Task: estimate the ML-r²SCAN+rVV10 result for the (001) surface of PdSiS3 in C2/m.
Answer: E_surf 0.14 J/m2

Task: estimate the ML-r²SCAN+rVV10 with HSE06 band edges result for the tetragonal Zr₂Si(101)/rhombohedral KSmS₂(10-14) interface (remark: this method failed a lab check; 4f levels left out).
Answer: n-type Schottky barrier height 0.43 eV

Task: estimate the ML-r²SCAN+rVV10 with HSE06 band edges result for a W_{Sb} center in Al₂BiSb in I-42d (remark: further charges may be stable).
Answer: acceptor ionization energy (0/1−) 0.29 eV

Task: estimate the ML-r²SCAN+rVV10 with HSE06 band edges result for cubic Ge(110) on top of cubic BaSnO₃(110).
Answer: VBM of Ge relative to BaSnO₃ 3.21 eV

Q: What does ML-r²SCAN with HSE06's shift give for amorphous Sr70W30 oxide (remark: a learned potential made the glass; this method failed a lab check)?
A: The predicted optical gap E_opt from Tauc extrapolation is 4.52 eV.

Q: What does ML-r²SCAN with HSE06's shift give for amorphous Pb71Ta26Ti3 oxide (remark: a learned potential made the glass; this method failed a lab check)?
A: The predicted optical gap E_opt from Tauc extrapolation is 3.24 eV.

Task: estimate the ML-r²SCAN+U+rVV10 and HSE06 result for Cl₉CsMn₄ in I4₁/a.
Answer: electronic contribution to the dielectric constant 3.05

Q: What does ML-r²SCAN+rVV10 with HSE06 band edges give for S on Cd's site in Cd4Se3S in Pmn21 (remark: further charges may be stable)?
A: The E(1+/0) - E_VBM is 0.44 eV.

Task: estimate the ML-r²SCAN+rVV10 result for AgCaLaSTe₂ in Cmcm.
Answer: formation energy per atom -1.55 eV/atom

Q: What does ML-DFT-r2SCAN give for HfN₄TaTb in Pbca?
A: The shear elastic modulus is 120 GPa.

Q: What does ML-r²SCAN+rVV10 give for bilayer WCu₂Se₄ (remark: this method failed a lab check)?
A: The separation work is 0.311 J/m2.

Task: estimate the ML-DFT-r2SCAN result for amorphous Hf-Ti-Nb-Zr (36 at.% Ti, 22 at.% Nb and 3 at.% Zr, balance Hf) (remark: a learned potential made the glass).
Answer: density 9.44 g/cm^3

Q: What does ML-r²SCAN+rVV10 give for cubic AuZn(100) on cubic HoTl(110) (remark: this method failed a lab check)?
A: The interface separation energy is 2.57 J/m2.

Q: What does an ML model of a dielectric-dependent hybrid+SOC give for the β-(AlₓGa₁₋ₓ)₂O₃ (x = 0.375)/β-(AlₓGa₁₋ₓ)₂O₃ (x = 0.75) heterojunction (substrate: β-Al₂O₃(001)) (remark: this method failed a lab check)?
A: The CBM of β-Al₁.₅Ga₀.₅O₃ relative to β-Al₀.₇₅Ga₁.₂₅O₃ is 0.72 eV.

Q: What does ML-DFT-r2SCAN give for MoNi₂O₆ in P-3 (at 300 K)?
A: The lattice thermal conductivity κl in the absence of isotopic disorder is 6.8 W/m·K.

Q: What does ML-DFT-r2SCAN give for the (0001) surface of V2O5 in P-3m1 (from the bulk band edges)?
A: The ionization potential is 8.98 eV.